Estimates for ideal, clean interfaces

[ML-predicted r²SCAN+rVV10] Ta(110) deposited on Fe₄N(100): work of separation = 5.3 J/m²